| Formula | Symmetry | Case | Theory | E_sol relative to the pure solute element [eV] |
|---|---|---|---|---|
| Sb | R-3m | isolated Ga impurity | ML-r2SCAN+rVV10 | 0.24 |
| Cr | Im-3m | isolated Mo impurity | ML-DFT-r2SCAN | 0.59 |
| Bi | R-3m | isolated Pt impurity | ML-r2SCAN+rVV10 | 0.73 |
| Mn | P4_132 | isolated Cu impurity | ML-DFT-r2SCAN | 0.01 |
| Y | P6_3/mmc | isolated Se impurity | ML-DFT-r2SCAN | -2.27 |
| Pd | - | isolated Mn impurity | ML-DFT-r2SCAN | -1.64 |
| Ti | P6_3/mmc | isolated Ni impurity | ML-DFT-r2SCAN | 0.26 |
| Al | P6_3/mmc | isolated W impurity | ML-DFT-r2SCAN | 0.09 |
| fcc Zn | - | isolated S impurity | ML-DFT-r2SCAN | 0.71 |
| Hf | P6_3/mmc | isolated Ge impurity | ML-DFT-r2SCAN | -0.63 |